Machine-learning estimates for materials that may not exist

Calculations on the Ba0.5Sr0.5Sn0.25Ge0.75O3/LaScO3 heterojunction on a (001) Ba0.5Pb0.5Hf0.25Sn0.75O3 substrate with an ML model of a dielectric-dependent hybrid + SOC (remark: this method failed a lab check) yield a valence-band offset (Ba0.5Sr0.5Sn0.25Ge0.75O3 minus LaScO3) of 0.10 eV.
Calculations on the (0001) face of barium aluminum tantalate (Ba2AlTaO6) (space group R-3m, no. 166) (from the bulk band edges) with ML-r2SCAN yield an ionisation energy of 4.07 eV.
With ML-r2SCAN, we obtain for BiSn3MgCa2Te6Se4 (space group C2, no. 5) a rigidity modulus of 13.8 GPa.
With ML-r2SCAN, we obtain for Mn2Ga5/Ge (001) a specific interfacial energy of 1.34 J m-2.
Calculations on Ba4Ga3B3O13 (space group P-43n) with ML-r2SCAN yield a formation energy per atom of -2.71 eV per atom.
Calculations on amorphous titanium-copper-phosphorus (57 at.% Ti, 14 at.% Cu and 29 at.% P) with ML-r2SCAN (remark: a learned potential made the glass; the modulus is about 15% above a fully relaxed glass's) yield a modulus of elasticity of 143 GPa.
With ML-r²SCAN+rVV10 with HSE06 band edges, we obtain for the graphite–1L SnSe2 interface (remark: this method failed a lab check) an Ec − EF at the interface of 0.19 eV.
Calculations on Al18Zn3VTi6 (space group R-3, no. 148) with ML-r2SCAN yield a plasma frequency of 2.68 eV.
Calculations on the (111) face of Na2Se2O7 (space group P-1, no. 2) (from the bulk band edges) with ML-HSE06 yield an ionisation energy of 8.87 eV.
With ML-r2SCAN, we obtain for Ga6In4Si5N15 (space group Pmma, no. 51) a rigidity modulus of 94 GPa.
With ML-r2SCAN, we obtain for SrCa7Cu4Cl4O8 (space group P2/c) an electron effective mass m* of 0.83 m₀.
With ML-r²SCAN on a learned potential's paths, we obtain for interstitial iridium (Ir(i)) diffusion in IrFe (space group Pm-3m, no. 221) (path: the easiest) a migration barrier of 0.57 eV.
With ML-r2SCAN, we obtain for amorphous zirconium-titanium-silicon (61 at.% Zr, 21 at.% Ti and 18 at.% Si) (remark: a learned potential made the glass) a formation energy E_f of -0.24 eV per atom.
Calculations on Fm-3m CsH (111)/F-43m YPtSb (110), coincidence cell 3 with ML-r²SCAN+rVV10 (remark: this method failed a lab check) yield a work of separation W_sep of 0.72 J m-2.
With an ML model of a learned potential, we obtain for melt-quenched amorphous germanium-silicon-selenium-sulfur (25 at.% Ge, 11 at.% Si, 57 at.% Se and 7 at.% S) a ρ_mass of 3.67 g/cm3.
Calculations on the NiSi2 (110)–1L PdSe2 interface with ML-r²SCAN+rVV10 yield an unrelaxed work of separation W_sep of 1.46 J m-2.
With ML-r²SCAN+D3, we obtain for melt-quenched amorphous tellurium-selenium (11 at.% Te and 89 at.% Se) (remark: a learned potential made the glass) an energy of formation of 0.09 eV per atom.
Calculations on copper at the beryllium position in BeHg2Te3 (space group Cmc21, no. 36) with ML-HSE06 (remark: further charges may be stable) yield a (0/1-) defect level above the top of the valence band of 0.10 eV.
Calculations on In4GaSn4 (space group P2/m) with ML-r2SCAN yield a predicted band gap Eg of 0.00 eV.
With ML-r²SCAN+rVV10, we obtain for AgMg(110) on TaN(10−10) (tungsten carbide structure) (remark: this method failed a lab check) a work of separation W_sep of 1.64 J m-2.
With ML-r²SCAN+rVV10, we obtain for I41/amd Mo2N (001)/I4/mmm Ba2ZrS4 (001) (remark: this method failed a lab check) a work of separation W_sep of 1.26 J m-2.
Calculations on magnesium selenide (MgSe) (space group I432, no. 211) with ML-GW (G0W0 from HSE06) yield a predicted band gap Eg of 4.68 eV.
With an ML model of the study of adsorption in HSE06 (starting from r²SCAN's structures), we obtain for the (110) face of HfNa2Te3 (space group C2/c, no. 15) a ΔE_N* (HSE06) of 1.41 eV.
With ML-r2SCAN, we obtain for Nb2Ru5O14 (space group Cmmm) a K0 of 256 GPa.